Values estimated by a neural network for materials that may not exist

We ran ML-r²SCAN+rVV10 on amorphous Se70La18Al12 oxide (remark: a learned potential made the glass) and found that its Young's modulus is 44.3 GPa.